Compound, Space group, Functional, Result
RhBi₂Na₃O₆, C2/m, ML-r²SCAN, E_form -1.39 eV atom⁻¹
Be15MnS16, I-43m, ML-r²SCAN, r2SCAN electronic dielectric constant 4.92